Learned estimates of DFT results for real and hypothetical materials

ML-r2SCAN+rVV10 run on amorphous Si68Ni32 oxide (remark: a learned potential made the glass) finished: Young modulus = 67 GPa
ML-r2SCAN+rVV10 run on amorphous TiSiON (27.6 at.% Ti, 11.3 at.% Si, 28.1 at.% O and 33 at.% N) (remark: a learned potential made the glass) finished: Young modulus = 156 GPa
ML-r2SCAN+rVV10 run on amorphous Se-S-Sb (21 at.% S and 12 at.% Sb, balance Se) (remark: a learned potential made the glass) finished: Young modulus = 12.9 GPa
ML-r2SCAN+rVV10 run on amorphous SiPbZrON (22.8 at.% Si, 10.6 at.% Pb, 5.9 at.% Zr, 46.1 at.% O and 14.6 at.% N) (remark: a learned potential made the glass) finished: Young modulus = 78 GPa